Machine-learning estimates for materials that may not exist

- GaTi₂VO₈ in Cmce, orthorhombic: ML-r2SCAN optical anisotropy Δn 0.32
- V₅In₂Cu₆Mo₃ in P6̄2m, hexagonal: ML-r2SCAN imaginary part of the dielectric constant due to interband transitions at 3 eV 19
- CaCuSeF (001) surface in P4/nmm, tetragonal, from the bulk band edges: ML-r2SCAN CBM depth below vacuum 3.1 eV
- HfTiMn in Imma, orthorhombic: ML-r2SCAN transport spin polarization Pt 15 %